Neural-network predictions (not calculations):

ML-r2SCAN+rVV10 run on non-crystalline Na0.78Si0.15Ga0.07O0.795 (remark: a learned potential made the glass) finished: E_form = -2.19 eV/atom
ML-r2SCAN+rVV10 run on Tl5ICl4 (space group C2/m, No. 12) (remark: without LO-TO splitting) finished: top zone-centre optical mode = 154 cm⁻¹